ML-r²SCAN predicts that amorphous aluminum titanium oxide (Al0.79Ti0.21O1.605) (remark: a learned potential made the glass) has an ε(0) of 11.7.
ML-r²SCAN gives amorphous phosphorus aluminum oxide (Al/(P+Al) = 0.46) (remark: a learned potential made the glass) an ε(0) of 4.87.
ML-r²SCAN predicts that amorphous HfSiON (28.4 at.% Hf, 10 at.% Si, 31.4 at.% O and 30.2 at.% N) (remark: a learned potential made the glass) has an ε(0) of 19.4.
ML-r²SCAN predicts that amorphous Ge32Se31Si37 (remark: a learned potential made the glass) has an ε(0) of 14.2.
ML-r²SCAN predicts that amorphous C52Hf42Ge6 oxide (remark: a learned potential made the glass) has an ε(0) of 9.4.
ML-r²SCAN predicts that amorphous N48Ti36Mg16 oxide (remark: a learned potential made the glass) has an ε(0) of 14.0.
ML-r²SCAN gives amorphous ITO (Sn:In = 61:39) (remark: a learned potential made the glass) an ε(0) of 15.3.
ML-r²SCAN gives amorphous niobium silicon oxide (Si/(Nb+Si) = 0.25) (remark: a learned potential made the glass) an ε(0) of 15.6.
ML-r²SCAN gives amorphous Se-Sb-Te-Ge (24 at.% Sb, 19 at.% Te and 3 at.% Ge, balance Se) (remark: a learned potential made the glass) an ε(0) of 26.3.
ML-r²SCAN predicts that amorphous Si-Se-Te (43 at.% Se and 4 at.% Te, balance Si) (remark: a learned potential made the glass) has an ε(0) of 8.5.
ML-r²SCAN predicts that amorphous zirconium hafnium bismuth oxide (Hf/(Zr+Hf+Bi) = 0.3, Bi/(Zr+Hf+Bi) = 0.19) (remark: a learned potential made the glass) has an ε(0) of 23.4.
ML-r²SCAN predicts that amorphous ZrBON (27.4 at.% Zr, 11.7 at.% B, 37.7 at.% O and 23.1 at.% N) (remark: a learned potential made the glass) has an ε(0) of 21.8.